A fitted model's guesses for materials that may not exist (not calculations).

We ran ML-RPBE on the (1 1 0) face of Ti4Ir3Sn in Im-3m and found that its adsorption energy of H by RPBE is -0.60 eV.
When Zr2V4Mo7W3 in P21/m is calculated with ML-r²SCAN, the shear modulus is 78 GPa.